# A fitted model's guesses for materials that may not exist

Formula & Theory & Remark & Result \\
\hline
I41md NbAs(001) on Pnma Sb2S3(100) & ML-r²SCAN+rVV10 with HSE06 band edges & this method failed a lab check & n-type SBH 0.9 eV \\
Fd-3m ZnCr2O4(110) on R3m InGaZnO4(11-20) & ML-r²SCAN+rVV10 & this method failed a lab check & W_sep 1.7 J m-2 \\